# A fitted model's guesses for possibly hypothetical materials (not calculations)

KSiB3 (R-3m), carriers: holes by ML-HSE06 with spin-orbit coupling where it matters, averaged at 300 K -> average effective mass of holes with the HSE06 hybrid functional 0.6 m_e
Mg3Zr2O7 (magnesium zirconium oxide) (Cmcm) by ML-r2SCAN meta-GGA -> mh* 2.0 m_e
Ca3O2(SeO4) (Cmc21) by ML-r2SCAN meta-GGA -> mh* 2.8 m_e
ZnGa2Se2S2 (C2) by ML-r2SCAN meta-GGA -> mh* 0.7 m_e
LiBSe3 (Cc) by ML-r2SCAN+rVV10 -> mh* 1.0 m_e
Zn4PbSe5 (I4) by ML-r2SCAN+rVV10 -> mh* 0.6 m_e
ZnSbAsO4 (Pbam) by ML-r2SCAN meta-GGA -> mh* 2.4 m_e
Rb3MgMn2Cl9 (rubidium magnesium manganese chloride) (R3m) by ML-r2SCAN+U+rVV10 -> mh* 5 m_e
KZr2(AsO4)3 (R-3c) by ML-r2SCAN+rVV10 -> mh* 3.0 m_e
Li3InGa2Se6O24 (I41/amd) by ML-r2SCAN meta-GGA -> mh* 9 m_e
Zn3O2S (P42/mnm) by ML-r2SCAN+rVV10 -> mh* 1.2 m_e
C4H12SnN2O6 (C2/c) by ML-r2SCAN+rVV10 -> mh* 10 m_e